{"compound": "orthorhombic ScZr13YN16", "space_group": "Pmm2", "method": "ML-GGA-PBEsol", "shear elastic modulus [GPa]": 168}
{"compound": "In0.3125Ga0.6875N/In0.25Al0.0625Ga0.6875N on Al0.375Ga0.625N(0001)", "method": "ML-HSE06 + spin-orbit coupling", "remark": "this method failed a lab check", "band offset VBM(first layer) − VBM(second layer) [eV]": 0.14}
{"compound": "triclinic PAlO3", "space_group": "P-1", "method": "ML-r2SCAN+U", "remark": "without LO-TO splitting", "highest optical phonon frequency at Γ [cm^-1]": 1101}
{"compound": "amorphous Al35As55Sn10", "method": "ML-r2SCAN with HSE06's shift", "remark": "a learned potential made the glass; this method failed a lab check", "estimated Tauc optical gap [eV]": 1.57}
{"compound": "monoclinic BiFeSmSnO6", "space_group": "Pc", "method": "ML-r2SCAN+U", "effective mass of holes [mₑ]": 15.7}
{"compound": "tetragonal ScInMg2La", "space_group": "I4mm", "method": "ML-r²SCAN", "unscreened plasma frequency [eV]": 2.94}
{"compound": "InP/In0.6875Al0.3125As0.125P0.875 heterojunction on a (001) InAs substrate", "method": "ML-HSE06 + spin-orbit coupling", "remark": "this method failed a lab check", "band offset VBM(first layer) − VBM(second layer) [eV]": -0.02}
{"compound": "H-terminated diamond(110)/Sr5Ge3 interface", "method": "ML-r2SCAN with HSE06 band edges", "remark": "this method failed a lab check", "n-type barrier height [eV]": 3.70}
{"compound": "orthorhombic TbNdCs2Te4", "space_group": "Pmma", "system": "Va_{Tb}", "method": "ML-HSE", "remark": "further charges may be stable; 4f levels left out", "trap level Et − Ev (0/-) [eV]": 0.48}
{"compound": "AlTa3O9", "space_group": "C2/c", "system": "neutral Ta vacancy, Ta-rich", "method": "ML-r²SCAN", "formation energy [eV]": 14.52}
{"compound": "interface between Ta0.6Pr0.4O2.1 and SiGe3", "method": "ML-r2SCAN with hybrid band edges", "remark": "a learned potential made the glass; this method failed a lab check; 4f levels left out", "CBO (insulator relative to the semiconductor) [eV]": 1.96}
{"compound": "amorphous Si75Ta25 oxynitride with 18% N", "method": "ML-HSE", "remark": "a learned potential made the glass", "estimated band gap Eg including band-tail states [eV]": 3.63}
{"compound": "triclinic TaYF8(001) slab", "space_group": "P-1", "system": "from the bulk band edges", "method": "ML-r2SCAN+rVV10", "IP [eV]": 10.92}
{"compound": "GaAs0.875P0.125/GaSb on GaAs(001)", "method": "ML-HSE06 + spin-orbit coupling", "remark": "this method failed a lab check", "band offset CBM(second layer) − CBM(first layer) [eV]": 0.13}
{"compound": "monoclinic PbTi3O7(101)/chalcopyrite MgGeP2(110) heterojunction", "method": "ML-r2SCAN+rVV10 with HSE06 band edges", "band offset VBM(film) − VBM(substrate) [eV]": -1.83}
{"compound": "orthorhombic AlGaCaO4", "space_group": "Imma", "system": "H_{i}", "method": "ML-r2SCAN with HSE06 band edges", "remark": "further charges may be stable", "trap level Et − Ev (0/-) [eV]": 4.08}